Q: What does ML-r²SCAN+rVV10 with HSE06 band edges give for monoclinic As₂Te₃ (100) covered by rhombohedral Pt₂Te₃ (0001) (remark: this method failed a lab check)?
A: The n-SBH is 0.28 eV.